Estimates, from a fitted model

# ML-estimated bandgap [eV]; ML-estimated bulk modulus K [GPa]
Li₂SeCl₆ 2.86 18
W₀.₅S₀.₅O₂ 3.33 33
Na₂Zn₃Sb₄Ge 0.34 37
Ca₂RuBrO₃ [No. 129] 1.02 77
NaSc(PS₃)₂ 2.57 25
rubidium lithium silver fluoride Rb₂LiAgF₆ 2.18 38
sodium gold bromide NaAuBr₃ 1.69 15
Ga₂Se₁.₆₄Te₁.₃₆ 1.63 37